According to an ML model of the study of a defect (r2SCAN, against HSE06's band edges), Ge substituting for Ta (GeTa) in lithium tantalate in R3c (remark: further charges may be stable) has a defect formation energy for a midgap Fermi level, minimized over the allowed atomic chemical potentials of 0.63 eV.
According to ML-r2SCAN, intermetallic Ba2Sr5Ca4 in C2/m has a ΔHf of 0.04 eV per atom.
At the ML-r2SCAN+rVV10 with HSE06 band edges level, the ScPt (110)/rhombohedral Ga2O3 (0001) contact (remark: this method failed a lab check) shows a Schottky barrier Φn of 0.55 eV.
At the ML-r2SCAN level, a neutral vacancy on the Zr sublattice (VZr) in Zr5PdSb3 (zirconium palladium antimonide) in P6_3/mcm (μ_Zr at the Zr-rich limit) shows an energy of formation of 1.45 eV.
According to ML-r2SCAN, ZnSn2Sb (zinc tin antimonide) in I-42d has a bulk modulus B0 of 44.1 GPa.
According to ML-r2SCAN+rVV10 with HSE06 band edges, the TiSi2 (021) (Cmcm)/CaAgP (10-10) contact (remark: this method failed a lab check) has a Schottky barrier Φn of -0.07 eV.
At the ML-HSE06 level, Cs2Li14Th3O14 (cesium lithium thorium oxide) in Immm shows an ε∞ of 3.15.
At the ML-r2SCAN with HSE06 band edges level, a vacancy on the S sublattice (VS) in K3CrS4 (potassium chromium sulfide) in Fmm2 (growth conditions giving the lowest defect formation energy) (remark: further charges may be stable) shows an energy of defect formation with the Fermi level at the gap centre of 0.84 eV.